Estimates, from a fitted model

For each compound: ML-estimated C11 [GPa]; ML-estimated modulus of compression [GPa]; ML-estimated volume per atom [Å³]
SrAl3 | 86 52 22.8
Zn2RhCl7 | 44.6 23 23.3
intermetallic Ta2PtRh2 | 395 260 15.45
HfFe | 332 160 15.66
Mg0.95Mn0.05O2H2 | 154 42 8.17
Be6In2Ge5O19 | 261 160 10.47
intermetallic MnRu | 287 190 13.37
Ti0.82V0.18 | 148 100 16.86
MoSe1.7Te0.3 | 174 48 20.9
Rb2WF6 | 45.9 26 17.10
intermetallic Cs1.54K0.46 | 3.68 2.3 104.5
strontium barium fluoride (Sr0.25Ba0.75F2) | 98 59 18.77
Gd1.6Pr0.4O3 | 221 140 15.38
Tm2TeO2 | 191 90 18.51
Mn15Ge26 | 155 90 14.87
Nd8Ba5Fe4O21 | 191 110 15.05
intermetallic CrAlCu2 | 141 120 13.09
BaBrCl | 55 32 31.3
P63 LiNaO4Se | 66 38 13.13
intermetallic Ag0.99Au0.01 | 126 100 17.05
Fe0.99Li0.01NO3 | 117 60 11.55
Sb0.95O0.05 | 82 41 29.6
sodium cadmium fluoride (NaCdF3) | 116 57 13.73
barium sodium fluoride (BaNaF3) | 101 55 15.58